formula & space group & system & method & remark & result \\
\hline
InAs/InAs$_{0.4375}$P$_{0.5625}$ heterojunction, strained to GaSb (001) & - & - & ML-HSE06+SOC & this method failed a lab check & valence band offset ΔE$_{v}$ (positive if lower in the second layer) 0.12 eV \\
HfZr$_{2}$As(110) surface & P4$_{2}$/n & - & ML-r2SCAN & - & work function φ 3.29 eV \\
crystalline Pd3Ir on amorphous Al2O3 & - & - & ML-r2SCAN & a learned potential made the glass & rigid work of separation 1.11 J/m2 \\
monolayer ZrNCl on Cd(0001) & - & - & ML-r2SCAN+rVV10 & - & unrelaxed W$_{sep}$ 0.36 J/m2 \\
CdGaSbSe & R3m & - & ML-r2SCAN+rVV10 & - & valence-band hole effective mass 0.313 m_0 \\
Nb$_{3}$Ga/Si(100) metal-semiconductor junction, with segregated Sc & - & - & ML-r2SCAN with HSE06 band edges & this method failed a lab check & n-type barrier height 0.28 eV \\
C$_{11}$H$_{17}$NO$_{2}$(10$\bar{1}$) surface & P2$_{1}$ & - & ML-r2SCAN+rVV10 & - & surface energy per unit area 0.12 J/m2 \\
ScFePt$_{4}$Mg$_{2}$ & P4/mmm & - & ML-r2SCAN & - & shear modulus 62 GPa \\
MgIBr$_{6}$ & C2/m & - & ML-HSE06 & - & estimated E$_{g}$ 1.48 eV \\
amorphous Mo92Al8 oxynitride with 17% N & - & - & ML-r2SCAN+rVV10 & a learned potential made the glass & tensile modulus 74 GPa \\
amorphous ZrO$_{2}$/crystalline Ta$_{3}$AlC$_{4}$ interface, with 4.5 interfacial O atoms per nm² & - & - & ML-r2SCAN & a learned potential made the glass & rigid work of separation 3.55 J/m2 \\
amorphous Al0.8Si0.2O1.6 on InGaAs2 & - & - & ML-r2SCAN with hybrid band edges & a learned potential made the glass; this method failed a lab check & CBO (insulator relative to the semiconductor) 3.46 eV \\
Li8Si3GeTe4S8 & Cmc21 & - & ML-r2SCAN & - & E$_{f}$ -0.99 eV atom⁻¹ \\
Sc$_{2}$Mg$_{2}$As$_{2}$AuIn & I4$_{1}$22 & neutral vacant Au site, Au-rich limit & ML-r2SCAN & - & energy of formation 1.69 eV \\
ZrS$_{3}$ & P2$_{1}$/m & F replacing S & ML-DD-RSH-CAM & further charges may be stable & (+/0) level relative to the valence band maximum 2.16 eV \\
CaSeO$_{4}$ & I4$_{1}$/a & N replacing O & ML-r2SCAN with HSE06 band edges & further charges may be stable & (0/−) level relative to the valence band maximum 2.95 eV \\
SrNb2O6 & C2221 & - & ML-HSE06 & - & electronic part of the relative permittivity (ε$_{el}$) 4.46 \\
Ga2BiP & I-42d & interstitial H & an ML model of the study of a defect (r2SCAN+rVV10, against HSE06's band edges) & further charges may be stable & mid-gap defect formation energy in the most favourable chemical-potential limit 1.72 eV \\
LaSn3 on AlSb(110) & - & - & ML-r2SCAN with HSE06 band edges & this method failed a lab check & n-type barrier height 0.94 eV \\
PrGeSb & Cmcm & - & ML-r2SCAN+rVV10, quasi-harmonic to first order & - & mean linear thermal expansion coefficient at 300 K from r2SCAN 12.3 ×10⁻⁶ K⁻¹ \\
Li in Cu at 500 K & - & - & ML-r2SCAN & - & grain-boundary segregation free energy ΔG$_{seg}$ -0.25 eV \\
Mg3Pa2Ge4Se4 & P2/c & neutral Pa vacancy, Pa-rich & ML-r2SCAN+rVV10 & - & energy of formation 2.85 eV \\
MnCo$_{2}$Ir$_{2}$Rh & P$\bar{6}$m2 & - & ML-r2SCAN & - & plasma frequency 4.05 eV \\
monolayer GeS on HfTe2 & - & - & ML-r2SCAN+rVV10 with HSE06 band edges & this method failed a lab check & n-type barrier height 1.72 eV \\